Surrogate-model predictions

Cr3C2(100) (Pnma) on a ZnGeAs2(100) (I-42d) substrate | surrogate r2SCAN+rVV10 (remark: this method failed a lab check: work of separation) | ideal work of separation 2.94 J m-2
MgBr2(0001) (P-3m1) on a NaCl(100) (Fm-3m) substrate | surrogate r2SCAN+rVV10 | ideal work of separation 0.16 J m-2
YCo5(11-21) (P6/mmm) on a LaMg(100) (Pm-3m) substrate | surrogate r2SCAN+rVV10 | ideal work of separation 2.87 J m-2
P63/mmc Ti2AlN(0001) on Fm-3m LaH2(111) | surrogate r2SCAN+rVV10 | ideal work of separation 2.17 J m-2